These calculated values have been blurred a little, so none is exact.

For As in place of P at the interface of In0.5Al0.5P on In0.5Ga0.5P(001) (1.55×10¹⁴ per cm²), the approximate r2SCAN segregation energy E_seg from the In0.5Al0.5P interior is 0.0 eV.
Based on approximate r2SCAN, the association energy (Cl_C^• + Sc_Si′ → (Cl_C-Sc_Si)^×, energy cost of separating the pair) for the complex formed by scandium incorporated on the silicon sublattice and chlorine incorporated on the carbon sublattice in 4H-silicon carbide is estimated at 0.8 eV.
Approximate HSE06 change in the band discontinuities (GaAs minus germanium) for Pb substituting for Ge at the interface between GaAs and the Ge(110) substrate (1.46×10¹⁴ cm⁻²): about 0.1 eV.
As for 3C-SiC(001) contacted by Ga (remark: this method failed its lab check), the p-type Schottky barrier height with approximate r2SCAN with HSE06 band edges comes out at 1.75 eV.
Estimated band offset VBM(film) − VBM(substrate) for Bi2O2Se(103) (I4/mmm) with a Mg3P2(110) (Ia-3) overlayer (approximate r2SCAN+rVV10 with HSE06 band edges): 0.1 eV.
For the Sn_Si defect at film site 10 of Si/a-Ti0.50Si0.50 interface sample 14 (coordination environment: 6 Ti, 3 Si), the approximate r2SCAN (VASP, relaxed) E_seg relative to the bulk is about 1.01 eV.
In the approximate r2SCAN description of B on Mg's site next to N on O's site in MgO (Fm-3m), the association energy (B_Mg′ + N_O′ → (B_Mg-N_O)′′, energy cost of separating the pair) is 1.4 eV.
The short answer is that the approximate HSE06 segregation energy E_seg from the AlAs interior for Zn incorporated on Al or Ga sites at the AlAs/GaAs(001) heterojunction interface (1.56×10¹⁴ cm⁻²) is about -0.26 eV.
Approximate r2SCAN+rVV10 with HSE06 band edges | ZnGeAs2(100) (I-42d) with an Al2O3(100) (C2/m) overlayer | band offset CBM(film) − CBM(substrate) | 1.95 eV
The approximate HSE06 ΔE_seg (bulk Si → interface) for Ga in place of Ge or Si at the interface of Si0.5Ge0.5 on Si(110) (1.19×10¹⁴ per cm²) (remark: the alloy is an ordered stand-in) is -0.3 eV.
Evaluating the association energy (Al_Si′ + Cl_C′ → (Al_Si-Cl_C)′′, energy cost of separating the pair) for the complex formed by chlorine incorporated on the carbon sublattice and aluminum incorporated on the silicon sublattice in 4H-silicon carbide with approximate r2SCAN gives 0.31 eV.
Question: For the complex formed by an interstitial hydrogen atom and magnesium incorporated on the hafnium sublattice in HfZrO4 (HZO) (Pc, no. 7, ordered arrangement of the alloy atoms), what is the association energy (Mg_Hf′′ + H_i^• → (Mg_Hf-H_i)′, energy cost of separating the pair) in approximate r2SCAN? Answer: 1.1 eV.
Approximate r2SCAN (Ansatz, relaxing) | a Σ3(111) copper grain boundary with silicon segregated to interstitial site 1 | per-defect segregation energy | 0.9 eV
